Machine-learning estimates for possibly hypothetical materials (not calculations)

We ran ML-r²SCAN+rVV10, without spin-orbit coupling, averaged at 300 K, over all directions on monoclinic CsSb5S8 (Cm, #8) and found that its average effective mass of holes is 1.44 m_e.

When BaCa3PaCo5O16 (P1) is calculated with ML-r²SCAN+U, the hole effective mass is 4.7 m_e.

We ran ML-r2SCAN meta-GGA on orthorhombic K2CuP2O7 (Pnma, #62) and found that its hole effective mass is 11.3 m_e.

We ran ML-r²SCAN, averaged at 300 K, over all directions on rhombohedral NiGeO3 (R-3, #148) and found that its average effective mass of holes is 6.9 m_e.

When cubic rubidium potassium indium bromide Rb2KInBr6 (Fm-3m, #225) is calculated with ML-r²SCAN+rVV10, the hole effective mass is 2.31 m_e.

We ran ML-r2SCAN meta-GGA on orthorhombic titanium tin oxide Ti2SnO6 (Pbcn, #60) and found that its hole effective mass is 3.4 m_e.

When monoclinic sodium yttrium uranium telluride Na2YUTe4 (P2/m, #10) is calculated with ML-r²SCAN+rVV10, the hole effective mass is 2.20 m_e.

When BaAg2SiSe2Te2 (C2) is calculated with ML-r²SCAN+rVV10, the hole effective mass is 0.36 m_e.

When triclinic MgMn2In3GaF14 (P-1, #2) is calculated with ML-r2SCAN meta-GGA, the hole effective mass is 6.6 m_e.

When cubic potassium beryllium hydride K2BeH4 (Fm-3c, #226) is calculated with ML-r2SCAN meta-GGA, the hole effective mass is 2.16 m_e.

When monoclinic Ag2SnGeSe4 (Cm, #8) is calculated with ML-r²SCAN+rVV10, the hole effective mass is 0.61 m_e.

We ran ML-r²SCAN+rVV10 on rhombohedral Bi2GeTe4 (R-3m, #166) and found that its hole effective mass is 0.227 m_e.